Pd3Cu2Ca3Ra3F20 (Pmma)
functional: ML-r2SCAN
electron effective mass m*: 10.5 m₀

AlPt2Hf2Sb (I-42d)
functional: ML-r2SCAN
electron effective mass m*: 0.78 m₀

Ta3LiK2O9 (Cmmm)
functional: ML-r2SCAN
electron effective mass m*: 0.52 m₀

Li8Tl3Sb3I2Cl18 (R-3)
functional: ML-r2SCAN+rVV10
electron effective mass m*: 1.42 m₀

InTlCs2Br6 (C2)
functional: ML-r2SCAN+rVV10
electron effective mass m*: 0.65 m₀

C14H15Cl2P3Mn (P-1)
functional: ML-r2SCAN+rVV10
electron effective mass m*: 7.9 m₀

ReNa4CsO6 (C2/m)
functional: ML-r2SCAN
electron effective mass m*: 2.13 m₀

C18H32S8O2 (P-1)
functional: ML-r2SCAN+rVV10
electron effective mass m*: 4.8 m₀